Estimates from a network trained on simulations for materials that may not exist:

| formula | symmetry | theory | formation energy [eV per atom] |
|---|---|---|---|
| Al7 Ir10 Mg1 Nb2 Zn2 | P-62m | ML-r²SCAN | -0.78 |
| Co15 Fe1 Ir7 S42 Se3 | C2/m | ML-r2SCAN+rVV10 | -0.44 |
| Ga5 N1 Te6 | C2/m | ML-r2SCAN+rVV10 | -0.26 |
| TcIr8 | I4/mmm | ML-r2SCAN+rVV10 | -0.08 |
| Ga3 Nd8 O1 | P6_3mc | ML-r²SCAN | -0.83 |
| Hf3 Mg4 N8 Ti1 | Pnma | ML-HSE06 | -1.45 |
| Ni2PdPt3 | P4/mmm | ML-r²SCAN | -0.10 |
| As2 Ba4 Se1 | I-42d | ML-r²SCAN | -1.68 |
| Ag5AuTe6 | P-1 | ML-r2SCAN+rVV10 | -0.01 |
| yttrium scandate | P2_1/m | ML-r²SCAN | -3.80 |
| Ba2AgReO6 | I4/m | ML-r2SCAN+rVV10 | -2.27 |
| Fe1 Ra3 Si4 U1 | Pnma | ML-r²SCAN | -0.33 |
| Ca3 Gd3 O23 Ta3 Ti4 | P1 | ML-r²SCAN | -3.47 |
| Br6 K1 Rb2 Sb1 | Fm-3m | ML-rev-vdW-DF2 | -1.30 |
| Ca4 Cu7 Ru1 | Aem2 | ML-r²SCAN | -0.08 |
| V3NiLa5 | Cmcm | ML-PBEsol | 0.16 |